# Output of a DFT surrogate for real and hypothetical materials

Tl2Ga3As5 in Pmn21, (010) surface by an ML model of the study of adsorption in HSE06 (starting from r2SCAN+rVV10's structures) -> adsorption energy of S by HSE06 0.25 eV
Cu₂NiS₄ (112) surface in Imma, no. 74 by ML-RPBE -> adsorption energy of OH by RPBE 0.65 eV
La₂PS (10-14) surface in R-3m, no. 166 by ML-RPBE -> adsorption energy of N by RPBE 0.30 eV
SmCoNiPtRh (114) surface in I4mm, no. 107 by ML-RPBE -> adsorption energy of H by RPBE -0.65 eV
RhN₂ (0001) surface in P-3m1, no. 164 by ML-RPBE -> adsorption energy of CH3 by RPBE 0.63 eV
Hf₃Ge (110) surface in I-4, no. 82 by ML-RPBE -> adsorption energy of O by RPBE -2.86 eV
Cu₃AuS₂ (010) surface in P1, no. 1 by an ML model of the study of adsorption in HSE06 (starting from r2SCAN+rVV10's structures) -> adsorption energy of CO by HSE06 -0.52 eV
YZrPd2 in Amm2, (104) surface by an ML model of the study of adsorption in HSE06+D4 (starting from r2SCAN's structures) -> adsorption energy of H by HSE06+D4 -1.00 eV
K₂In₆GaSb₁₃ (100) surface in Imm2, no. 44 by ML-RPBE -> adsorption energy of CH3 by RPBE 0.86 eV
Ba₂Pd₂Ir (001) surface in Immm, no. 71 by ML-r2SCAN meta-GGA -> adsorption energy of OH by r2SCAN -1.57 eV
Sc4SiSe3 in I4/mmm, (001) surface by ML-RPBE -> adsorption energy of N by RPBE -0.46 eV
CdIn₂SnAs₄ (110) surface in I-42m, no. 121 by an ML model of the study of adsorption in HSE06 (starting from r2SCAN's structures) -> adsorption energy of H by HSE06 0.10 eV
CuNiSiO4 in Pnma, (100) surface by an ML model of the study of adsorption in HSE06+D4 (starting from r2SCAN+rVV10's structures) -> adsorption energy of CO by HSE06+D4 -0.69 eV
Ti₃PtN (110) surface in Pm-3m, no. 221 by ML-RPBE -> adsorption energy of N by RPBE -1.75 eV
V5CN4 in P-6m2, (20-23) surface by ML-r2SCAN meta-GGA -> adsorption energy of N by r2SCAN -1.90 eV
Sc15Ag8Sn14Pt7 in C2, (201) surface by ML-RPBE -> adsorption energy of CO by RPBE -1.10 eV